ML estimates for materials that may not exist (not first-principles results)

Calculations on CrGa2Ru3 [#123] with ML-r2SCAN yield an electron-phonon resistivity at 300 K of 18.8 μΩ-cm. Calculations on GaRu4Y5 [#123] with ML-r2SCAN yield an electron-phonon resistivity at 300 K of 11.9 μΩ-cm. Calculations on Ca3Pd16Sb7Te [#36] with ML-PBEsol+SOC yield an electron-phonon resistivity at 300 K of 88 μΩ-cm. With ML-r2SCAN, we obtain for CsAgSn3 [I4mm] an electron-phonon resistivity at 300 K of 22.9 μΩ-cm.